# Surrogate-model predictions (not simulated directly)

interface of Si$_{0.8125}$Ge$_{0.0625}$Sn$_{0.125}$ with AlAs$_{0.1875}$P$_{0.8125}$ (substrate: Si$_{0.75}$Ge$_{0.25}$(001)) / ML-HSE06 + spin-orbit coupling (remark: this method failed a lab check) / ΔE$_v$ (first layer relative to the second layer): 1.10 eV
interface of In$_{0.625}$Al$_{0.1875}$Ga$_{0.1875}$As with In$_{0.5625}$Al$_{0.0625}$Ga$_{0.375}$As (substrate: InP(001)) / ML-HSE06 + spin-orbit coupling (remark: this method failed a lab check) / ΔE$_v$ (first layer relative to the second layer): -0.05 eV
interface of In$_{0.25}$Ga$_{0.75}$As$_{0.3125}$Sb$_{0.6875}$ with In$_{0.375}$Al$_{0.625}$As$_{0.4375}$Sb$_{0.5625}$ (substrate: InP$_{0.5625}$Sb$_{0.4375}$(001)) / ML-HSE06 + spin-orbit coupling (remark: this method failed a lab check) / ΔE$_v$ (first layer relative to the second layer): 0.38 eV
interface of In$_{0.5}$Al$_{0.5}$As$_{0.75}$P$_{0.25}$ with In$_{0.25}$Al$_{0.75}$As$_{0.5625}$Sb$_{0.4375}$ (substrate: InP(001)) / ML-HSE06 + spin-orbit coupling (remark: this method failed a lab check) / ΔE$_v$ (first layer relative to the second layer): -0.47 eV
interface of In$_{0.625}$Ga$_{0.375}$As$_{0.0625}$P$_{0.9375}$ with In$_{0.5}$Al$_{0.5}$As$_{0.125}$P$_{0.875}$ (substrate: Si$_{0.75}$Ge$_{0.25}$(001)) / ML-HSE06 + spin-orbit coupling (remark: this method failed a lab check) / ΔE$_v$ (first layer relative to the second layer): 0.28 eV
interface of In$_{0.125}$Ga$_{0.875}$As$_{0.8125}$P$_{0.1875}$ with Si$_{0.34375}$Ge$_{0.65625}$ (substrate: Si$_{0.6875}$Ge$_{0.3125}$(001)) / ML-HSE06 + spin-orbit coupling (remark: this method failed a lab check) / ΔE$_v$ (first layer relative to the second layer): -0.23 eV
Al0.6875Ga0.3125As0.4375Sb0.5625/InP on InP(110) / ML-HSE06 + spin-orbit coupling (remark: this method failed a lab check) / ΔE$_v$ (first layer relative to the second layer): 0.64 eV
interface of Si$_{0.5625}$Ge$_{0.3125}$Sn$_{0.125}$ with Si$_{0.9375}$Ge$_{0.0625}$ (substrate: Ge(001)) / ML-HSE06 + spin-orbit coupling (remark: this method failed a lab check) / ΔE$_v$ (first layer relative to the second layer): 0.21 eV
interface of GaSb with In$_{0.8125}$Ga$_{0.1875}$As$_{0.5}$Sb$_{0.5}$ (substrate: In$_{0.47}$Al$_{0.53}$As(001)) / ML-HSE06 + spin-orbit coupling (remark: this method failed a lab check) / ΔE$_v$ (first layer relative to the second layer): 0.19 eV
interface of In$_{0.8125}$Ga$_{0.1875}$As$_{0.5}$P$_{0.5}$ with In$_{0.75}$Al$_{0.25}$As (substrate: InP(001)) / ML-HSE06 + spin-orbit coupling (remark: this method failed a lab check) / ΔE$_v$ (first layer relative to the second layer): -0.13 eV
Cd0.375Mg0.625Te/CdTe on Hg0.625Mg0.375Te(001) / ML-HSE06 + spin-orbit coupling (remark: this method failed a lab check) / ΔE$_v$ (first layer relative to the second layer): -0.43 eV
interface of MgS with AlP$_{0.25}$Sb$_{0.75}$ (substrate: InP(001)) / ML-HSE06 + spin-orbit coupling (remark: this method failed a lab check) / ΔE$_v$ (first layer relative to the second layer): -2.44 eV